Estimated by a model fitted to DFT

compound; functional; remark; work of separation [J/m²]
CuAl2(110) on SmRh(111); ML-r2SCAN+rVV10; -; 3.7
Pd4Se(001) on Cs2TeBr6(100); ML-r2SCAN+rVV10; this method failed a lab check: work of separation; 0.5
Ru(10-10) on ScGe(001); ML-r2SCAN+rVV10; -; 3.6
YB12(100) on ZnO(10-10); ML-r2SCAN+rVV10; this method failed a lab check: work of separation; 2.3
Co2MnSi(211) on cubic PbTiO3(100); ML-r2SCAN+rVV10; this method failed a lab check: work of separation; 1.7
P42/nmc Nb4O5(100) on P4/mmm MnAl(001); ML-r2SCAN+rVV10; -; 3.3
Pbcn V2C(110) on Pm-3n Mo3Ga(110); ML-r2SCAN+rVV10; -; 6.5
Pnma HfSi(110) on Fm-3m KCl(110); ML-r2SCAN+rVV10; this method failed a lab check: work of separation; 0.6